Mn17C12 (space group I-43m); ML-r²SCAN; elastic shear modulus 112 GPa
a-Zn28.5Sn12.5Al2.2O56.8; ML-r²SCAN (remark: a learned potential made the glass); dielectric constant κ (static) 14
Be3Se4Zn(11-20) surface (space group No. 160); ML-r²SCAN; surface energy per unit area 0.5 J m⁻²
antiperovskite InNTi3, In_Ti–Ti_In double antisite, charge: 0; ML-r²SCAN; E_f (close antisite pair) 3.2 eV
Al3Ir2La2 (space group No. 12); ML-r²SCAN; bulk modulus B0 101 GPa
MnTe8Y4(11-1) surface (space group No. 12); ML-r²SCAN; electron work function 5.3 eV
Pb2ScSbO6 (lead scandium antimonate) (space group No. 146), point defect V_O; ML-r2SCAN with HSE06 band edges (remark: further charges may be stable); E(+/0) - E_VBM 2.1 eV
B1 KF(100)/cubic LaP(100) stack; ML-r2SCAN+rVV10 with HSE06 band edges; barrier height for holes going from KF to LaP -6.1 eV
a-Al2O3–crystalline HfMoC2 interface; ML-r²SCAN (remark: a learned potential made the glass; this method failed a lab check); effective work function of the metal on the dielectric 3.9 eV
Ge2IrO6(010) surface (space group No. 147); ML-r²SCAN; OOH adsorption energy (r2SCAN) 4.1 eV
AsLiMnS4 (space group No. 62); ML-HSE06; estimated bandgap energy 1.9 eV
Sr2PdNbO6 (space group C2/m); ML-r²SCAN; hole effective mass 1.8 mₑ
Hf(0001)/WSi2(110) (molybdenum disilicide type) stack; ML-r2SCAN+rVV10 (remark: this method failed a lab check); interfacial cleavage energy 4.5 J m⁻²
Ge5Mg5S4Se3Te3 (space group No. 4), temperature: 300; ML-r2SCAN+rVV10; direction-averaged phonon thermal conductivity of the isotopically pure crystal at 300 K from the Boltzmann transport equation with r2SCAN 2.6 W/m-K
Al3Fe48Ir5Y4 (space group No. 65); ML-r²SCAN; Drude plasma frequency 2.8 eV
a-Ta21.4Zr6.8Si1.5O70.2; ML-r2SCAN with HSE06's shift (remark: a learned potential made the glass; this method failed a lab check); estimated optical band gap Eg from the Tauc plot 4.7 eV
orthorhombic BiNbO4(010)/orthorhombic LaYO3(110) stack; ML-r2SCAN+rVV10 with HSE06 band edges; barrier height for holes going from BiNbO4 to LaYO3 -0.1 eV
SrY2O4 (strontium yttrium oxide) (space group No. 227), point defect O_i; ML-r2SCAN with HSE06 band edges (remark: further charges may be stable); E(+/0) - E_VBM 0.7 eV
O18P3V3Zr2 (space group No. 9); ML-r2SCAN+U; bulk modulus B0 138 GPa
B4In4La3Y9(100) surface (space group No. 221); ML-r²SCAN; Ead of H using r²SCAN -1.2 eV
amorphous germanium-silicon-selenium (21 at.% Ge, 18 at.% Si and 61 at.% Se); ML-r2SCAN+D3 (remark: a learned potential made the glass); energy of formation per atom -0.3 eV atom⁻¹
AgLi2Se3TaTe (space group No. 8); ML-r²SCAN; elastic shear modulus 7 GPa
Bi5SrY4 (space group No. 123); ML-r²SCAN; bulk modulus B0 50 GPa
Fm-3m Cu(110) on Fm-3m KBr(100); ML-r2SCAN+rVV10 with HSE06 band edges (remark: this method failed a lab check); barrier height ΦBn 1.8 eV